Machine-learned estimates follow: all values approximate what the named method would give, and none is a calculation or measurement. Some random noise has been added.

The ML-r2SCAN number for the interface segregation energy of a single Ge atom replacing Si at the Ni3B/Si(110) interface (remark: an idealized interface) is about -0.33 eV.
The interfacial segregation energy that ML-r2SCAN assigns to Sn substituting for Si at an interface site in the amorphous Si0.9Ge0.1O2/Si(001) stack (remark: an idealized interface; a learned potential made the glass) is about -0.1 eV.
Modelling an interface between Au2Ga and Si(110) containing the Mn interstitial (remark: an idealized interface) with ML-r2SCAN, one finds that the segregation energy (energy change on moving the dopant from inside the semiconductor to its most stable interface site) is -0.83 eV.
If you need the segregation energy for an interface between TaSi2 and Ge(110) containing a single Cl interstitial (remark: an idealized interface), ML-r2SCAN gives about -2.4 eV.
With the ML-r2SCAN functional, the solute segregation energy (energy with the dopant at its preferred interface site less that with it in the semiconductor) for one Sn atom in place of a host Si atom at the interface between YPt2 (relaxed from COD 2310882) and Si(110) (remark: an idealized interface) works out to -0.79 eV.
ML-r2SCAN puts the best-site segregation energy for an interface between Ti and Si(001) containing the In-on-Si substitution (remark: an idealized interface) at -1.48 eV.
The ML-r2SCAN functional places the segregation energy (dopant energy at the best interface site minus that inside the semiconductor) for the amorphous Lu2O3/Ge(001) heterointerface hosting one In atom in place of a host Ge atom (remark: an idealized interface; a learned potential made the glass) at -0.3 eV.
Turning to an extra Ni atom between lattice sites at the plane of contact between V3Ge (relaxed from COD 1538974) and Si(110) (remark: an idealized interface), the ML-r2SCAN solute segregation energy (energy with the dopant at its preferred interface site less that with it in the semiconductor) amounts to -1.51 eV.
If you need the best-site segregation energy (interface minus semiconductor interior) for a single Nb interstitial at the Ti2Pd (relaxed from COD 1522585)/Ge(111) interface (remark: an idealized interface), ML-r2SCAN gives -3.10 eV.
In the case of one C atom in place of a host Si atom at the buried interface of V3Si-covered SiGe(110) (remark: an idealized interface), the dopant segregation energy (best interface site relative to the semiconductor interior, negative if the interface is preferred) from ML-r2SCAN is -0.5 eV.
